At the ML-DFT-r2SCAN level, triclinic C₈H₄F₄N₂O (space group P-1) (at 300 K) shows a median heat-carrier speed of 2.3 km s⁻¹.
At the ML-r²SCAN+U level, tetragonal AlVO₄ (aluminum vanadium oxide) (space group I4₁md) (at 300 K) shows a median heat-carrier speed of 4.7 km s⁻¹.
At the ML-r²SCAN+rVV10 level, monoclinic Na₂LaAcS₄ (sodium lanthanum actinium sulfide) (space group P2/m) (at 300 K) shows a median heat-carrier speed of 2.1 km s⁻¹.
According to ML-DFT-r2SCAN, tetragonal Cu₂MgSnSe₄ (copper magnesium tin selenide) (space group I-42m) (at 300 K) has a median heat-carrier speed of 2.1 km s⁻¹.
According to ML-r²SCAN+U, rhombohedral Nb₆Tl₂TeF₁₈ (space group R-3) (at 300 K) has a median heat-carrier speed of 1.5 km s⁻¹.
At the ML-r²SCAN+U level, trigonal KCaCrF₆ (potassium calcium chromium fluoride) (space group P-31c) (at 300 K) shows a median heat-carrier speed of 2.2 km s⁻¹.
According to ML-r²SCAN+rVV10, orthorhombic Cs₂CdHfS₄ (cesium cadmium hafnium sulfide) (space group Fddd) (at 300 K) has a median heat-carrier speed of 1.3 km s⁻¹.
At the ML-DFT-r2SCAN level, Y2TaInB2O10 (space group P1) (at 300 K) shows a median heat-carrier speed of 3.1 km s⁻¹.